Learned estimates of DFT results for materials that may not exist:

[ML-r2SCAN+U and HSE06] CuMgSiO4 (P4_2/m): static relative permittivity = 7
[ML-r²SCAN] Na2La2NpCd2PbF18 (P3): static relative permittivity = 16
[ML-r²SCAN] Y6Se2O15 (Ccc2): static relative permittivity = 15
[ML-r²SCAN] BaGe(PO4)2 (C2/m): static relative permittivity = 9
[ML-r2SCAN and HSE06] Mg2InO2(BO3) (P2_1): static relative permittivity = 9
[ML-r2SCANh] TiPuO4 (P2_12_12_1): static relative permittivity = 37
[ML-r2SCAN+U, with HSE06's ε∞] Fr2MnF6 (P212121): static relative permittivity = 6.3
[ML-r2SCAN and HSE06] Lu2ScFeAs3Se10 (Fd-3m): static relative permittivity = 35
[ML-r2SCANh] K2ZnSiTe2S2 (P1): static relative permittivity = 8
[ML-r²SCAN] La2O2Te (I4/mmm): static relative permittivity = 22
[ML-r2SCAN+U and HSE06] TaTiCoF10 (C222_1): static relative permittivity = 7
[ML-r2SCAN+U and HSE06] Mn7SeSO13 (R-3m): static relative permittivity = 11
[ML-r2SCANh] Co4Sb4Te3S9 (P3): static relative permittivity = 21
[ML-r²SCAN] Sc21TiCu10O46 (I-4m2): static relative permittivity = 25
[ML-r2SCAN and r2SCAN+rVV10] CaAg2SiS4 (I-42m): static relative permittivity = 10
[ML-r2SCANh] MgCaS2 (P-4m2): static relative permittivity = 7
[ML-r²SCAN] Y3Si6N11 (P4bm): static relative permittivity = 13
[ML-r²SCAN] C7H11N3O4 (P2_1): static relative permittivity = 4.1
[ML-r2SCANh] Ag2HgGeS4 (Pmn2_1): static relative permittivity = 12
[ML-r2SCANh] Li2Nb6Zn2CuAuS12 (P-3m1): static relative permittivity = 16
[ML-r2SCANh] KTh2V3O12 (C2/c): static relative permittivity = 14
[ML-r²SCAN] K2ScF5 (Pnma): static relative permittivity = 7
[ML-r2SCAN+U and HSE06] Pb4Ho3InO14 (P422): static relative permittivity = 18
[ML-r2SCAN+U and HSE06] Ba2CrCo2BO8 (C2): static relative permittivity = 13